ML estimates for real and hypothetical materials:

With ML-r²SCAN+rVV10 with HSE06 band edges, we obtain for RuAl2(001) with a NaN3(01-12) overlayer a conduction band offset (NaN3 relative to RuAl2) of 1.14 eV.
With ML-r²SCAN+rVV10 with HSE06 band edges, we obtain for SiS2(010) with a MgTe(11-20) overlayer a conduction band offset (MgTe relative to SiS2) of 0.47 eV.
Calculations on zinc-blende BN(110) with a trigonal GeO2(10-11) overlayer with ML-r²SCAN+rVV10 with HSE06 band edges yield a conduction band offset (GeO2 relative to BN) of -2.05 eV.
Calculations on Fm-3m KCl(100) on Pnma GaO2H(100) with ML-r²SCAN+rVV10 with HSE06 band edges yield a conduction band offset (KCl relative to GaO2H) of 1.90 eV.
With ML-r²SCAN+rVV10 with HSE06 band edges, we obtain for K2Pt(110) with a BaPdS2(010) overlayer, fit 2 a conduction band offset (BaPdS2 relative to K2Pt) of -0.80 eV.
With ML-r²SCAN+rVV10 with HSE06 band edges, we obtain for MgO(100) with a LiF(100) overlayer a conduction band offset (LiF relative to MgO) of 1.76 eV.
Calculations on MgH2(100) with a ScAlO3(100) overlayer with ML-r²SCAN+rVV10 with HSE06 band edges yield a conduction band offset (ScAlO3 relative to MgH2) of 0.59 eV.
With ML-r²SCAN+rVV10 with HSE06 band edges, we obtain for CaCN2(01-12) with a BaTe(100) overlayer a conduction band offset (BaTe relative to CaCN2) of -1.53 eV.
With ML-r²SCAN+rVV10 with HSE06 band edges, we obtain for Ag3AsS4(010) with a zinc-blende BN(110) overlayer a conduction band offset (BN relative to Ag3AsS4) of 2.75 eV.
Calculations on CsPbF3(110) with a CsCl(110) overlayer with ML-r²SCAN+rVV10 with HSE06 band edges yield a conduction band offset (CsCl relative to CsPbF3) of 1.92 eV.
With ML-r²SCAN+rVV10 with HSE06 band edges, we obtain for InP(111)A with a NaAlF4(010) overlayer, fit 4 a conduction band offset (NaAlF4 relative to InP) of 2.39 eV.
Calculations on P4/nmm SrTiN2(001) on I4/mcm BaTe2(112) with ML-r²SCAN+rVV10 with HSE06 band edges yield a conduction band offset (SrTiN2 relative to BaTe2) of 0.33 eV.
Calculations on Ga2Te5(101) with a BiOCl(001) overlayer with ML-r²SCAN+rVV10 with HSE06 band edges yield a conduction band offset (BiOCl relative to Ga2Te5) of -0.95 eV.
With ML-r²SCAN+rVV10 with HSE06 band edges, we obtain for P-6m2 GaSe(0001) on P63mc AlN(10-10) a conduction band offset (GaSe relative to AlN) of -3.00 eV.
Calculations on CdZnTe2(100) [zincblende (110)] with a 4H SiC(10-10) overlayer with ML-r²SCAN+rVV10 with HSE06 band edges yield a conduction band offset (SiC relative to CdZnTe2) of 0.88 eV.
With ML-r²SCAN+rVV10 with HSE06 band edges, we obtain for Pb2ZrTiO6(110) [perovskite (100)] with a RbH(100) overlayer a conduction band offset (RbH relative to Pb2ZrTiO6) of 0.23 eV.
Calculations on PbS(110) with an As2Se3(010) overlayer with ML-r²SCAN+rVV10 with HSE06 band edges yield a conduction band offset (As2Se3 relative to PbS) of 0.47 eV.
With ML-r²SCAN+rVV10 with HSE06 band edges, we obtain for MgB9N(0001) with a hexagonal MoS2(0001) overlayer a conduction band offset (MoS2 relative to MgB9N) of -0.71 eV.
Calculations on Bi2Te2S(0001) with a BP(110) overlayer with ML-r²SCAN+rVV10 with HSE06 band edges yield a conduction band offset (BP relative to Bi2Te2S) of 1.40 eV.
Calculations on AlGaAs2(100) [zincblende (110)] with a SnTe(111) overlayer with ML-r²SCAN+rVV10 with HSE06 band edges yield a conduction band offset (SnTe relative to AlGaAs2) of -0.71 eV.
Calculations on WSe2(0001) with a ScNiBi(110) overlayer with ML-r²SCAN+rVV10 with HSE06 band edges yield a conduction band offset (ScNiBi relative to WSe2) of -0.08 eV.
Calculations on PbSb2O6(11-20) with a cubic C(111) overlayer with ML-r²SCAN+rVV10 with HSE06 band edges yield a conduction band offset (C relative to PbSb2O6) of 2.62 eV.
Calculations on Pm-3m RbAu(110) on P21 Te2O5(001) with ML-r²SCAN+rVV10 with HSE06 band edges yield a conduction band offset (RbAu relative to Te2O5) of -0.07 eV.
Calculations on LaTaO4(100) with a t-HfO2(001) overlayer, fit 2 with ML-r²SCAN+rVV10 with HSE06 band edges yield a conduction band offset (HfO2 relative to LaTaO4) of 0.88 eV.
Calculations on ZnSe(110) with a ZnSiAs2(100) overlayer with ML-r²SCAN+rVV10 with HSE06 band edges yield a conduction band offset (ZnSiAs2 relative to ZnSe) of 0.27 eV.
With ML-r²SCAN+rVV10 with HSE06 band edges, we obtain for Nb2Se9(010) with a MgS(100) overlayer a conduction band offset (MgS relative to Nb2Se9) of 2.01 eV.
With ML-r²SCAN+rVV10 with HSE06 band edges, we obtain for RbI(100) with a monoclinic Al2O3(100) overlayer a conduction band offset (Al2O3 relative to RbI) of 0.35 eV.
Calculations on PbSe(110) with a rhombohedral CuAlO2(01-12) overlayer with ML-r²SCAN+rVV10 with HSE06 band edges yield a conduction band offset (CuAlO2 relative to PbSe) of 2.30 eV.
Calculations on Zn2SnO4(010) [spinel (110)] with a Sm2O2S(01-11) overlayer with ML-r²SCAN+rVV10 with HSE06 band edges (remark: 4f levels left out) yield a conduction band offset (Sm2O2S relative to Zn2SnO4) of 1.82 eV.
Calculations on Bi2O2Se(112) with a Mg2NF(001) overlayer with ML-r²SCAN+rVV10 with HSE06 band edges yield a conduction band offset (Mg2NF relative to Bi2O2Se) of 2.51 eV.
With ML-r²SCAN+rVV10 with HSE06 band edges, we obtain for Pb2ZrTiO6(110) [perovskite (100)] with a PrBr3(10-10) overlayer (remark: 4f levels left out) a conduction band offset (PrBr3 relative to Pb2ZrTiO6) of -0.34 eV.
Calculations on Fd-3m La2Hf2O7(110) on F-43m BP(110) with ML-r²SCAN+rVV10 with HSE06 band edges yield a conduction band offset (La2Hf2O7 relative to BP) of 1.65 eV.